Estimates for ideal, clean interfaces

surrogate r2SCAN+rVV10 gives AgMg(110) in contact with S-terminated 211 MAX-type Ti2SC(0001) (remark: this method has passed no lab check, and failed one on pairs that react) a W_sep of 1.83 J m⁻².
surrogate r2SCAN+rVV10 gives ThSe2(001) deposited on BaAgP(0001) a W_sep of 1.14 J m⁻².
surrogate r2SCAN+rVV10 gives Fm-3m MnSe(100) on P-4m2 InGaSb2(100) [zincblende (110)] a W_sep of 0.49 J m⁻².
surrogate r2SCAN+rVV10 predicts that Pm-3m PdCu3(100) on Pnma Ni2Ge(101) has a W_sep of 3.37 J m⁻².
surrogate r2SCAN+rVV10 predicts that CsCuO(100) deposited on Zr3GeO8(001) has a W_sep of 0.95 J m⁻².
surrogate r2SCAN+rVV10 gives IrGe(001) deposited on PbO(100) (remark: this method failed a lab check: work of separation) a W_sep of 0.53 J m⁻².
surrogate r2SCAN+rVV10 gives Pm-3m SrMg(100) on P42/mnm MgTa2O6(100) (remark: this method failed a lab check: work of separation) a W_sep of 1.33 J m⁻².
surrogate r2SCAN+rVV10 gives LuPd(111) deposited on TiS3(001) (remark: this method failed a lab check: work of separation) a W_sep of 2.07 J m⁻².